ML-HSE06+D3 gives In8Al9As16P (space group #160) (remark: without LO-TO splitting) a top optical phonon of 397 cm-1.

ML-PBEsol+U gives CoAlSr2O6 (space group #87) (remark: without LO-TO splitting) a top optical phonon of 715 cm-1.

ML-DFT-r2SCAN predicts that CsKCaI3Br (space group Pnma) (remark: without LO-TO splitting) has a top optical phonon of 201 cm-1.

ML-r²SCAN+rVV10 predicts that Ti2MgS4 (space group #227) (remark: without LO-TO splitting) has a top optical phonon of 391 cm-1.

ML-r²SCANh predicts that Cu2Ge2O5 (space group P-1) (remark: without LO-TO splitting) has a top optical phonon of 889 cm-1.

ML-r²SCAN+U gives VZn3CoF12 (space group C2/m) (remark: without LO-TO splitting) a top optical phonon of 601 cm-1.

ML-r²SCAN+U gives PtPdLa4Ca2O10 (space group #65) (remark: without LO-TO splitting) a top optical phonon of 667 cm-1.

ML-DFT-r2SCAN predicts that Si3N4 (space group #227) (remark: without LO-TO splitting) has a top optical phonon of 966 cm-1.

ML-r²SCAN+U gives Mn2VSi2O8 (space group C2/m) (remark: without LO-TO splitting) a top optical phonon of 1007 cm-1.

ML-DFT-r2SCAN predicts that AlInLi2S4 (space group #82) (remark: without LO-TO splitting) has a top optical phonon of 447 cm-1.

ML-r²SCAN+rVV10 predicts that DyKSe2 (space group #166) (remark: without LO-TO splitting) has a top optical phonon of 186 cm-1.

ML-DFT-r2SCAN predicts that IrLiS2 (space group #164) (remark: without LO-TO splitting) has a top optical phonon of 379 cm-1.

ML-DFT-r2SCAN gives Mg2O3 (space group #206) (remark: without LO-TO splitting) a top optical phonon of 823 cm-1.

ML-DFT-r2SCAN predicts that GaPO3Se (space group P1) (remark: without LO-TO splitting) has a top optical phonon of 1099 cm-1.

ML-DFT-r2SCAN predicts that TaCa5N5 (space group #57) (remark: without LO-TO splitting) has a top optical phonon of 805 cm-1.

ML-r²SCAN+rVV10 predicts that HgGeO3 (space group #2) (remark: without LO-TO splitting) has a top optical phonon of 853 cm-1.